Estimates for ideal, clean interfaces

Calculations on a film of ZrTe(11-20) [P-6m2] on CoPt(100) [P4/mmm] with estimated r2SCAN+rVV10 yield a work of separation of 3.32 J/m². With estimated r2SCAN+rVV10, we obtain for a film of PdTe2(0001) [P-3m1] on MoO2(100) [P42/mnm] a work of separation of 0.45 J/m². With estimated r2SCAN+rVV10, we obtain for RuAl(110) in contact with VN(001) (remark: this method has passed no lab check, and failed one on pairs that react) a work of separation of 2.52 J/m². Calculations on a film of Pt(100) [Fm-3m] on ZnPdF6(01-12) [R-3] with estimated r2SCAN+rVV10 (remark: this method failed a lab check: work of separation) yield a work of separation of 1.02 J/m². With estimated r2SCAN+rVV10, we obtain for a film of TiRu(110) [Pm-3m] on Pd2B(010) [Pnnm] a work of separation of 3.63 J/m². With estimated r2SCAN+rVV10, we obtain for a film of Ag(110) [Fm-3m] on SiGe(110) [F-43m] (remark: this method failed a lab check: work of separation) a work of separation of 1.81 J/m². Calculations on a film of Pd(111) [Fm-3m] on AlTaO4(010) [Pbcn] with estimated r2SCAN+rVV10 (remark: this method failed a lab check: work of separation) yield a work of separation of 1.3 J/m². With estimated r2SCAN+rVV10, we obtain for a film of TiSi2(010) [Fddd] on TeO3(0001) [R-3c] (remark: this method failed a lab check: work of separation) a work of separation of 5.51 J/m². Calculations on a film of CaMg2N2(0001) [P-3m1] on K2S(111) [Fm-3m] with estimated r2SCAN+rVV10 yield a work of separation of 0.3 J/m². With estimated r2SCAN+rVV10, we obtain for a film of ScB2(10-11) [P6/mmm] on PbTe(111) [Fm-3m] (remark: this method failed a lab check: work of separation) a work of separation of 1.42 J/m². With estimated r2SCAN+rVV10, we obtain for a film of Sn(100) [I41/amd] on BaHfN2(001) [P4/nmm] (remark: this method failed a lab check: work of separation) a work of separation of 0.79 J/m². Calculations on Co(0001) on Hf-ended SrHfO3(010) (orthorhombic perovskite structure) with estimated r2SCAN+rVV10 (remark: this method failed a lab check: a work of adhesion's change between two substrates) yield a work of separation of 1.52 J/m².